Calculated results with some random noise added

At the approximate DFT-r2SCAN level, migration of the carbon interstitial in fcc silver (Fm-3m) shows a 3D migration energy barrier E<sub>m</sub> of 1.35 eV.
According to approximate DFT-r2SCAN, migration of the tungsten interstitial in polar orthorhombic hafnium oxide (Pca2<sub>1</sub>) (net charge +6) has a migration energy along [0 0 1] of 2.15 eV.